Neural-network predictions for possibly hypothetical materials (not calculations).

Q: What does ML-HSE06+SOC give for ZnSe0.75Te0.25/In0.3125Ga0.6875P0.875Sb0.125 on GaP0.75Sb0.25(001) (remark: this method failed a lab check)?
A: The hole barrier from the first layer into the second is -0.3 eV.

Task: estimate the ML-HSE06+SOC result for an In0.125Al0.3125Ga0.5625N/AlGaN (50% Al) heterostructure on a (0001) Al0.5Ga0.5N substrate (remark: this method failed a lab check).
Answer: hole barrier from the first layer into the second 0.4 eV

Task: estimate the ML-HSE06+SOC result for Hg0.6875Mg0.3125Te/Al0.25Ga0.75Sb on InAs(001) (remark: this method failed a lab check).
Answer: hole barrier from the first layer into the second -0.2 eV

Task: estimate the ML-HSE06+SOC result for an In0.5Al0.125Ga0.375P/AlAsP (12.5% P) heterostructure on a (110) Al0.9375Ga0.0625As substrate (remark: this method failed a lab check).
Answer: hole barrier from the first layer into the second 0.1 eV